Output of a DFT surrogate (not first-principles results).

| formula | functional | remark | VBO (film − the substrate) [eV] |
|---|---|---|---|
| AlP(100) [F-43m]/Cu2CdSiSe4(110) [Pmn21] interface | ML-r2SCAN+rVV10 with HSE06 band edges | - | -0.09 |
| I4/mcm TlSe(110) on I4/mmm Ca4Bi2O(001), fit 2 | ML-r2SCAN+rVV10 with HSE06 band edges | - | -0.86 |
| Pnma YAlO3(001) on Pm-3m KHgF3(110) | ML-r2SCAN+rVV10 with HSE06 band edges | - | 0.44 |
| GaN(11-20) [P63mc]/Cs2Se3(010) [Cmc21] interface | ML-r2SCAN+rVV10 with HSE06 band edges | - | -0.72 |
| P4/nmm CaHI(001) on Fd-3m Ge(100), fit 2 | ML-r2SCAN+rVV10 with HSE06 band edges | - | -2.34 |
| OsAl2(001) [I4/mmm]/ZnS(100) [F-43m] interface, coincidence cell 2 | ML-r2SCAN+rVV10 with HSE06 band edges | - | 1.54 |
| AgTcO4(112) [I41/a]/Pr2O3(0001) [P-3m1] interface | ML-r2SCAN+rVV10 with HSE06 band edges | 4f levels left out | -0.64 |
| CdTe(100) [F-43m]/CaS(100) [Fm-3m] interface | ML-r2SCAN+rVV10 with HSE06 band edges | - | 1.32 |